| Formula | Symmetry | Functional | Remark | Result |
|---|---|---|---|---|
| a-GeSeS (atomic ratio Ge:Se:S = 51:36:13) | - | ML-r2SCAN with HSE06's shift | a learned potential made the glass; this method failed a lab check | estimated optical band gap Eg from the Tauc plot 0.81 eV |
| amorphous Si89Mg11 oxide | - | ML-r2SCAN+rVV10 | a learned potential made the glass | mass density ρm 2.30 g/cm3 |
| tetragonal intermetallic HfMg₂Be₃ | P4/nmm, tetragonal | ML-r²SCAN | - | intraband plasma frequency 4.40 eV |
| monoclinic yttrium platinum germanide Y₃PtGe₃ | C2/m, monoclinic | ML-PBEsol + spin-orbit coupling | - | resistivity ρ at 300 K 72 μΩ-cm |
| BL CrOCl | - | ML-r2SCAN+rVV10 | this method failed a lab check | work of separation 0.238 J m-2 |
| amorphous SiO₂–HfO₂ dielectric stack incorporating a layer of Be–Sr–O with cation fractions of 75% Be and 25% Sr | - | ML-r²SCAN | a learned potential made the glass; this method failed a lab check; the HfO2 is largely crystalline | Vth change -0.315 V |
| NbTl/a-HfO₂ | - | ML-r²SCAN | a learned potential made the glass; this method failed a lab check | effective workfunction Φ_eff 3.97 eV |
| a-Hf–Zr–Ga–Sc–O (17.6 at.% Hf, 6.7 at.% Zr, 6.7 at.% Ga, 4.2 at.% Sc and 64.9 at.% O) | - | ML-r2SCAN+rVV10 | a learned potential made the glass | energy of formation from the elements -3.45 eV atom⁻¹ |
| CoPt(001)/LiZnP(110) | - | ML-r2SCAN+rVV10 with HSE06 band edges | this method failed a lab check | barrier height ΦBn 0.81 eV |
| ScAu/β-Ga₂O₃(100) | - | ML-r²SCAN | - | interfacial energy σ -3.99 J m-2 |
| Pm-3m BaZrO3(100) on Fm-3m SnTe(100) | - | ML-r2SCAN+rVV10 with HSE06 band edges | - | valence band discontinuity ΔEv (positive if higher in the film) -3.21 eV |
| V(110) bonded to GeO₂(0001) (quartz structure) | - | ML-r2SCAN+rVV10 with HSE06 band edges | - | barrier height ΦBn 0.80 eV |